Task: estimate the ML-r2SCAN+rVV10 with HSE06 band edges result for 1L MoTe$_{2}$ in contact with Al(100) (remark: this method failed a lab check).
Answer: n-SBH 0.63 eV

Q: What does ML-r2SCAN+rVV10 with HSE06 band edges give for 1L BiOCl in contact with CuZn(110) (remark: this method failed a lab check)?
A: The n-SBH is -0.12 eV.

Task: estimate the ML-r2SCAN+rVV10 with HSE06 band edges result for monolayer GeS on ZrN(100) (remark: this method failed a lab check).
Answer: n-SBH 0.38 eV

Task: estimate the ML-r2SCAN+rVV10 with HSE06 band edges result for monolayer HfS2 on Al(110) (remark: this method failed a lab check).
Answer: n-SBH 0.26 eV